Estimates, from a fitted model

# ML-estimated Young's modulus [GPa]; ML-estimated average atomic volume [Å³ per atom]; ML-estimated Debye temperature θ_D [K]; ML-estimated nanoindentation hardness [GPa]
Zn2.7Mg0.3Sb1.5Bi0.49Te0.01 is 46 24.2 187 1.43
CeSc2WO8 (cerium scandium tungsten oxide) is 180 12.16 456 8.3
LuNb5O14 is 160 12.27 430 8.5
intermetallic PrMn2 is 66 19.41 226 3.58
Imm2 Cu2Ga0.2Ge0.8Se3 is 58 21.6 248 2.57
Gd7Ni3 is 49 25.7 181 1.91
Ca4HoDy3O10 (calcium holmium dysprosium oxide) is 170 14.35 434 7.7
Zr0.83Y0.17O1.926 (zirconium yttrium oxide) is 220 11.93 549 15.2
Fe5B3 (iron boride) is 310 9.03 637 14.4
NbCl12 (niobium chloride) is 12 27.6 152 0.79
intermetallic LiSr0.95Ba0.05Bi is 55 29.1 213 1.88
Zr3SiC2 is 300 14.82 595 5.5
intermetallic Nb0.51Mn2Ta0.49 is 250 13.49 389 9.1
BiIn2N10H3 is 51 13.04 281 2.92
Hf2Ag is 140 20.4 246 2.24
Pt2AuC is 120 13.99 185 3.73
intermetallic Ir0.952Pt0.048 is 470 14.23 388 2.24
Ni4Sb10.04Sn1.96 is 110 22.7 236 4.28
CrPbO (chromium lead oxide) (P4_2/mmc) is 72 16.84 209 3.33
Ta1.01Mn1.99 is 260 13.33 373 9.2
VAsO4 is 110 12.05 436 6.0
BaMgSn is 52 32.6 219 2.07
Al6CrO12 (aluminum chromium oxide) is 200 10.72 709 11.1
B0.33Fe0.22Al0.3375N0.1125 is 290 9.71 680 10.6
I4/m Cd4Mn is 68 20.3 197 1.30
GdN2 (gadolinium nitride) is 200 12.55 408 10.1
Sr2AlVO6 (strontium aluminum vanadium oxide) is 260 11.15 591 14.0
H2V2C3N is 200 8.27 675 10.4
yttrium difluoride is 100 14.71 386 4.96
Ca2Sb2S6 is 48 24.5 252 1.48
NiB1.182Co0.788 is 280 8.41 567 11.3
PrAl0.52Si1.48 (praseodymium aluminum silicide) is 120 21.4 363 4.99